A fitted model's guesses for possibly hypothetical materials

When C14H16ClCo5O3 (P-1, triclinic) is calculated with ML-r²SCAN+rVV10, the m*_DOS (electrons) is 9 mₑ.
We ran ML-r²SCAN shifted to the HSE06 gap + spin-orbit coupling on BiSCl (Pnma, orthorhombic) and found that its long-wavelength birefringence is 0.3.
When Ti3SC (Cmcm, orthorhombic) is calculated with ML-DFT (r2SCAN), the Debye characteristic temperature is 672 K.
We ran ML-r²SCAN+U on Cu2ZnMgF8 (P-1, triclinic) and found that its E(lowest non-FM order) − E(FM) is -3 meV per magnetic atom.
We ran ML-DFT-PBEsol on Ce3Mg2N5 (I4/mmm, tetragonal) and found that its density ρ is 6.5 g/cm³.
When GaZnSc2 (Amm2, orthorhombic) is calculated with ML-DFT (r2SCAN), the Fermi velocity v_F (rms) is 3.9 ×10⁵ m/s.
When EuBi2O4Cl (P4/mmm) is calculated with ML-DFT (r2SCAN), the S-wave velocity V_S is 2.2 km/s.
When Fe8Ta4Si9 (Pbam, orthorhombic) is calculated with ML-DFT (r2SCAN) (remark: probably metallic, and in good metals electrons carry most of the heat), the κ_ph,min is 1.4 W/(m·K).
We ran ML-r²SCAN+U and HSE06 on HfMgP2O6 (P1, triclinic) and found that its maximum longitudinal piezoelectric modulus e is 0.7 C/m2.
When In3IrBa3 (C2/m, monoclinic) is calculated with ML-DFT (r2SCAN), the intensity reflection coefficient at 450 nm is 46 %.
When Ag7Zn2VTa (I41md, tetragonal) is calculated with ML-DFT (r2SCAN), the Poisson's ratio ν is 0.35.
We ran ML-DFT (r2SCAN) on Sn2NbTi (C2, monoclinic) and found that its visible transmittance T_vis at a film thickness of 10 nm is 25 %.
We ran ML-DFT (r2SCAN) on KYbP2O7 (P21/c) and found that its conduction-band Fröhlich electron–phonon coupling constant is 15.
We ran ML-r²SCAN+rVV10 with HSE06 band edges on a fluorine dopant on an oxygen site in Ta3TiCd3TlO14 (R-3m, rhombohedral) (under the most favorable growth conditions for the defect) (remark: further charges may be stable) and found that its formation energy at the VBM for charge state +1 is -2.4 eV.
When Bi2MgSr (P4/mmm, tetragonal) is calculated with ML-r²SCAN+rVV10, the width of the hyperbolic region is 1.34 eV.
We ran ML-r²SCAN+rVV10 with HSE06 band edges on CaZrO3 (100) covered by Pr2O2S (01-11) (remark: 4f levels left out) and found that its band offset CBM(Pr2O2S) − CBM(CaZrO3) is -0.3 eV.
We ran ML-DFT (r2SCAN) on AgCu4Pd3 (I4/mmm, tetragonal) and found that its small-sphere absorption in water over the 700–1350 nm range is 4.6 μm²/μm³.
We ran ML-r²SCAN+U on InTi2F8 (Immm) and found that its lattice vibrational free energy at 1000 K is -319 meV atom⁻¹.
We ran ML-DFT (r2SCAN) on Rh4IrMg6Th2Se6 (I4mm, tetragonal) and found that its cohesive energy is 4.6 eV/atom.
When Rb3V5O14 (P31m) is calculated with ML-DFT (r2SCAN), the E(lowest non-FM order) − E(FM) is -2 meV per magnetic atom.
We ran ML-r²SCAN+rVV10 on NaN8 (P2/m, monoclinic) and found that its stiffness coefficient c66 is 8 GPa.
We ran ML-r²SCAN+rVV10 on Fe (100)/Mg (0001) and found that its Φ(Fe) − Φ(Mg) is 0.0 eV.
When GaAs0.25Sb0.75/Cd0.9375Mg0.0625S0.75Te0.25 on GaSb(110) is calculated with ML-HSE06 + spin-orbit coupling, the predicted band gap E_g of GaAs0.25Sb0.75 is 0.33 eV.
When Pt2NiMg6 (C2/m, monoclinic) is calculated with ML-r²SCAN+rVV10, the interband ε_2 at 1.25 eV is 24.
When Sn3Pd4Sr2As (P-4m2, tetragonal) is calculated with ML-DFT (r2SCAN), the interband ε_2 at 3 eV is 5.2.
We ran ML-DFT (r2SCAN) on Hf3TiRh2 (P4mm) and found that its Young's modulus is 177 GPa.
We ran ML-DFT (r2SCAN) on Cs4UO10As2 (P42/nmc, tetragonal) and found that its strongest IR peak position is 818 cm^-1.
When Ba2YMoO6 (Fm-3m) is calculated with ML-DFT (r2SCAN), the lattice vibrational free energy at 1000 K is -293 meV atom⁻¹.
We ran ML-r²SCAN+U on PbMnO(BO3) (Pnma) (at 300 K) and found that its percentage contribution of four-phonon processes to the scattering of heat-carrying phonons is 9.
We ran ML-r²SCAN+rVV10 with HSE06 band edges on a carbon dopant on an antimony site in Ag3SbTe2S2 (C2, monoclinic) (under the most favorable growth conditions for the defect) (remark: further charges may be stable) and found that its formation energy at the VBM for charge state +1 is 3.2 eV.
We ran ML-r²SCAN with HSE06's shift on glassy Hf15.2Al12.8Ti7.4O64.5 (remark: a learned potential made the glass; this method failed a lab check) and found that its n(633 nm) is 2.03.
We ran ML-DFT (r2SCAN) on RhPt12IrInZn (P4/mmm, tetragonal) and found that its universal anisotropic index is 0.28.